amorphous SiO2–La2O3 (87.6 mol% SiO2, 12.4 mol% La2O3) | ML-DFT (r2SCAN) (remark: a learned potential made the glass) | estimated Eg (with band tails) 4.52 eV